Mn23Al23Pd54 -> ML-estimated elastic constant C11: 160 GPa
Using AlCo9Y2? Its ML-estimated rigidity modulus is 58 GPa.
Take the ML-estimated longitudinal sound velocity of Pb2EuMoO6 to be 3.7 km/s.
Note that the room-temperature ML-estimated fundamental gap of Li3LaO3 is 6.06 eV.
% Y2Ge2O5Se2: ML-estimated maximum zone-centre phonon frequency = 801 cm-1
We study LuDyO3, whose ML-estimated band gap is 5.9 eV.
yeah HoCuGe has an ML-estimated Debye temperature θ_D of 340 K
Inset: Cd2Ge; ML-estimated elastic constant C11 = 90 gigapascals.
Cs0.62Rb0.38SnI3 is known to have a room-temperature ML-estimated bandgap of 1.37 eV.
Students should remember that As2CaCu2 has an ML-estimated bulk modulus of 68 GPa.
The ML-estimated Debye temperature θ_D exhibited by SrCoSi2 is 440 K.
The ML-estimated band gap of K2In12S19 [R-3] takes the value 2.65 eV.